Machine-learning estimates for real and hypothetical materials

1. Pt2Sb5 in C2/c, (100) surface: ML-r2SCAN+rVV10 surface energy σ 0.78 J/m2
2. Fe<sub>4</sub>CuY<sub>2</sub>O<sub>10</sub> in P-1: ML-r²SCAN m<sub>h</sub>* 4.7 m0
3. a-Si–In–Ge–O (18.2 at.% Si, 9.8 at.% In, 7 at.% Ge and 65 at.% O): ML-r²SCAN (remark: a learned potential made the glass) ε<sub>s</sub> 7.06
4. NaCl-type chromium arsenide: ML-GGA-PBEsol rigidity modulus 68 GPa
5. Ti<sub>8</sub>ON<sub>3</sub>(001) in Cmmm: ML-r²SCAN work function φ 3.92 eV
6. VIn<sub>6</sub>Na<sub>9</sub>S<sub>16</sub> in P2: ML-HSE estimated VBM–CBM gap 1.68 eV
7. FeSi3P5 in P63/mmc, Fe and Si on each other's sites, charge: 0: ML-r2SCAN+rVV10 total energy change on exchanging the positions of two nearby atoms 2.04 eV
8. amorphous Ta59Sb24Ge17 oxide: ML-r2SCAN+rVV10 (remark: a learned potential made the glass) E<sub>form</sub> -2.50 eV atom⁻¹